{"formula": "amorphous Ge48Sb19Se33", "xc": "ML-HSE", "remark": "a learned potential made the glass", "estimated band gap excluding tail states [eV]": 1.44}
{"formula": "Ba0.5Pb0.5Hf0.75Sn0.25O3/YLuO3 on Sr0.5Ca0.5SnO3(001)", "xc": "an ML model of a dielectric-dependent hybrid with spin–orbit coupling", "remark": "this method failed a lab check", "conduction band lineup (second layer measured from the first layer) [eV]": 2.55}